{"formula": "a-Sn0.56Ti0.34Zn0.1O1.9", "xc": "ML-r²SCAN+rVV10", "remark": "a learned potential made the glass", "dens. [g/cc]": 5.70}
{"formula": "orthorhombic MnCoSi", "sg": "Pnma, orthorhombic", "case": "interstitial Co diffusion, path: the easiest", "xc": "ML-r²SCAN on a learned potential's paths", "Em [eV]": 1.02}
{"formula": "hexagonal Ca3Ga4C6(10-12)", "sg": "P6/mmm, hexagonal", "xc": "ML-r²SCAN", "r2SCAN Ead(CO) [eV]": -1.24}
{"formula": "RbHfF5", "sg": "Cmce", "case": "Sc on Hf's site", "xc": "ML-DD-RSH-CAM", "remark": "further charges may be stable", "(-1/0) CTL above the VBM [eV]": 3.94}